Calculated results with some random noise added

monoclinic ZrO2 (space group P21/c), Ta-on-Zr substitution paired with Al substituting for Zr at nearest-neighbour distance by approximate HSE06 (remark: the host may rearrange around Al_Zr–Ta_Zr(+2); the host may rearrange around Al_Zr(+1)) -> complex binding energy, Al_Zr(+1) + Ta_Zr(+1) → Al_Zr–Ta_Zr(+2) -0.01 eV